Values estimated by a neural network for real and hypothetical materials (not calculations).

With ML-r2SCAN, we obtain for Ni5PdGa4 in P4/mmm an interband ε2 (0.5 eV) of 51.
Calculations on intermetallic Y3InNi10Pd6 in Ibam, orthorhombic with ML-r2SCAN yield an interband ε2 (0.5 eV) of 99.
Calculations on Ba3Sr2Mg6Zn4Sn5O5 in P-3 with ML-r2SCAN+rVV10 yield an interband ε2 (0.5 eV) of 1.0.
Calculations on SrZr2Ga8Cu2SbPt2 in R-3m, rhombohedral with ML-r2SCAN yield an interband ε2 (0.5 eV) of 48.
With ML-r2SCAN, we obtain for ZrPdSi in Fm-3m an interband ε2 (0.5 eV) of 16.
Calculations on Ge3NbPd2 in P4/mmm, tetragonal with ML-r2SCAN yield an interband ε2 (0.5 eV) of 60.
Calculations on Ag3Ni2Ga9 in Immm with ML-r2SCAN yield an interband ε2 (0.5 eV) of 88.
With ML-r2SCAN, we obtain for CaPdGaAl in R3m an interband ε2 (0.5 eV) of 39.
Calculations on Ac14HfPd7S12 (actinium hafnium palladium sulfide) in Cmcm, orthorhombic with ML-r2SCAN yield an interband ε2 (0.5 eV) of 45.
Calculations on CaAuGe in P63/mmc with ML-r2SCAN+rVV10 yield an interband ε2 (0.5 eV) of 12.
With ML-r2SCAN, we obtain for Ti3W3Si4 in Fm-3c an interband ε2 (0.5 eV) of 85.
Calculations on intermetallic Zr6RuIr5 in Immm, orthorhombic with ML-r2SCAN yield an interband ε2 (0.5 eV) of 79.
With ML-r2SCAN, we obtain for ScVMnSi2 (scandium vanadium manganese silicide) in I-4m2, tetragonal an interband ε2 (0.5 eV) of 37.
With ML-r2SCAN, we obtain for intermetallic Mg5Sc5Rh3 in Pmma, orthorhombic an interband ε2 (0.5 eV) of 92.
With ML-r2SCAN, we obtain for Zr2IrGe (zirconium iridium germanide) in Amm2, orthorhombic an interband ε2 (0.5 eV) of 51.
With ML-r2SCAN, we obtain for AgCu2N2 in P4/nmm an interband ε2 (0.5 eV) of 25.
With ML-r2SCAN, we obtain for CaYIr4Si4 in P4/mmm an interband ε2 (0.5 eV) of 23.
With ML-r2SCAN, we obtain for intermetallic YScGaAl2 in I4mm, tetragonal an interband ε2 (0.5 eV) of 39.
With ML-r2SCAN, we obtain for Sc6Te5S in C2/m, monoclinic an interband ε2 (0.5 eV) of 43.
Calculations on CuVW2 in R3m with ML-r2SCAN yield an interband ε2 (0.5 eV) of 70.
With ML-r2SCAN, we obtain for CaAu4Sb2 (calcium gold antimonide) in Pnma, orthorhombic an interband ε2 (0.5 eV) of 49.
With ML-r2SCAN, we obtain for ZrNi9Sb2 (zirconium nickel antimonide) in P4/mmm, tetragonal an interband ε2 (0.5 eV) of 44.
Calculations on YCuNiS4 in Fmmm with ML-r2SCAN+rVV10 yield an interband ε2 (0.5 eV) of 13.
With ML-r2SCAN, we obtain for CaPt2InSi in P4/nmm an interband ε2 (0.5 eV) of 77.